BaPdSe₃Y [Pnma, No. 62] by ML-r2SCAN+rVV10 => bare plasma frequency ω_pl 1.49 eV
iridium [Fm3̄m, No. 225], isolated Bi solute atom by ML-r²SCAN => E_sol relative to the pure solute element 2.98 eV
Cs₃F₉Hg₂Ni [P3̄m1, No. 164] by ML-r2SCAN+U => formation enthalpy -2.37 eV/atom
chalcopyrite magnesium germanium phosphide(110) by ML-RPBE => RPBE adsorption energy of OH -0.41 eV
Sc7Cu3S12 [P1] by ML-r2SCAN+rVV10 => average electron effective mass 0.80 m_0
C₁₂H₁₇NS₂ [P2₁, No. 4], antimony incorporated on the carbon sublattice (Sb_C) by ML-r2SCAN with HSE06 band edges (remark: further charges may be stable) => (+/0) level relative to the valence band maximum 1.37 eV
ML germanium monosulfide contacted by chromium(110) by ML-r2SCAN+rVV10 => energy per unit area to separate the interface into unrelaxed slabs 4.61 J m⁻²
Fe₂Mg₂O₅S₂Sr₃ [I4/mmm, No. 139] by ML-r²SCAN (remark: without LO-TO splitting) => highest-frequency Γ mode without LO–TO splitting 633 1/cm
ThSc3As4 [Cmmm] by ML-r2SCAN+rVV10 => bulk modulus K 98 GPa
amorphous Ge42In11S34Te13 by ML-r2SCAN+rVV10 (remark: a learned potential made the glass) => formation energy E_f -0.15 eV/atom
CaK₂PaS₄ [P2/m, No. 10] by ML-HSE => estimated band gap E_g 2.14 eV
gold(110) [Fm3̄m] contact to CZTSe(100) [I4̄] by ML-r2SCAN+rVV10 with HSE06 band edges (remark: this method failed a lab check) => n-type barrier height 0.28 eV
amorphous Si62Co26B12 oxynitride with 44% N by ML-r2SCAN with HSE06's shift (remark: a learned potential made the glass; this method failed a lab check) => estimated Tauc optical gap 3.99 eV
amorphous Ga34Al26Sn21Ca19 oxide by ML-r2SCAN+rVV10 (remark: a learned potential made the glass) => Young's modulus 112 GPa
TiRu on Ga2AsSb(110) by ML-r²SCAN => γ_int 0.97 J m⁻²
Fr₂MoS₄ [Pnma, No. 62] by ML-r2SCAN+rVV10 => average electron effective mass 1.60 m_0
oxygen(022̄1) [R3̄, No. 148], from the bulk band edges by ML-HSE => ionisation energy 7.47 eV
NiPtSb [Pmn2₁, No. 31] by ML-r2SCAN+rVV10 => estimated band gap E_g 0.00 eV
AlSSe₂Y [Pnma, No. 62] by ML-r2SCAN+rVV10 => G 39.4 GPa
CeHf₆N₁₂Th₂ [C222₁, No. 20] by ML-r2SCANh => formation enthalpy -1.89 eV/atom
amorphous LaHfOx (La:Hf = 57:43) by ML-r2SCAN+rVV10 (remark: a learned potential made the glass) => Young's modulus 99 GPa
amorphous Ga-Mg-O-N (cation ratio Ga:Mg = 93:7, N/(N+O) = 0.16) by ML-r²SCAN (remark: a learned potential made the glass) => estimated band gap (tail states included) 2.60 eV
Bi₂GeO₅(110) [Cmc2₁] grown on TaRu(101) [P4/mmm] by ML-r2SCAN+rVV10 (remark: this method failed a lab check) => work per unit area to separate the interface into two free surfaces 2.96 J m⁻²
P-4m2 InGaSb2(112) [zincblende (110)] on Fd-3m Si(111) by ML-r2SCAN+rVV10 with HSE06 band edges => valence band offset (InGaSb₂ relative to Si) 0.30 eV
amorphous Si-Al-O-N (cation ratio Si:Al = 59:41, N/(N+O) = 0.5) by ML-r2SCAN+rVV10 (remark: a learned potential made the glass) => mass density ρ_m 2.93 g/cm^3
silver(001) bonded to beryllium oxide (101̄0) (wurtzite type) by ML-r2SCAN+rVV10 with HSE06 band edges => n-type barrier height 5.08 eV
MgTe₅Zn₄ [I4̄, No. 82] by ML-HSE => hole eff. mass 0.58 m_0
CaLiO₉P₃ [P6̄c2, No. 188] by ML-r²SCAN => ε_∞ 2.41
largely disordered Cd₃Pt on an a-HfO₂ substrate, with 4.5 interfacial O atoms per nm² by ML-r²SCAN (remark: a learned potential made the glass) => work per unit area to separate the interface without relaxation 3.13 J m⁻²
Co11Ni2Zn3 [R-3m] by ML-r²SCAN => bulk modulus K 186 GPa
Cd₂In₄P₄S₄Si [P4̄, No. 81] by ML-r²SCAN => bulk modulus K 51.8 GPa
Ca₃La₂O₁₂Sb₂Sr [P1, No. 1] by ML-DD-r2SCANH with spin-orbit coupling => estimated band gap E_g 6.91 eV